Neural-network predictions (not simulated directly).

formula, symmetry, theory, result
Mg₈Au₂Ga₃, #65, ML-DFT-r2SCAN, Young's modulus 67 GPa
CuNi₂(AsO₄)₂, #2, ML-r2SCAN+U, largest spin moment within a sphere 1.67 μB